# ML estimates (not simulated directly)

Within ML-r²SCAN+rVV10, amorphous Ba0.48Hf0.47Ti0.05O1.52 (remark: a learned potential made the glass) is found to have a Young modulus of 66 GPa.